Estimates from a network trained on simulations (not simulated directly):

When the HgCdSc<sub>6</sub>S<sub>2</sub>(110) surface [Pnma, #62] is calculated with ML-r2SCAN, the surface energy is 1.2 J m-2.
When the (111) surface of Ba2InNbO6 [Fm-3m] (from the bulk band edges) is calculated with ML-r2SCAN, the ionization potential (IP) is 4.4 eV.
When Pt and Zn on each other's sites in PtZn [P63/mmc] (charge: 0) is calculated with ML-r2SCAN, the ΔE for site exchange of a nearby atom pair is 1.4 eV.
When the PdMo<sub>11</sub>Ag<sub>2</sub>Mg<sub>2</sub>(110) surface [P-42m, #111] is calculated with ML-r2SCAN, the electron work function is 4.2 eV.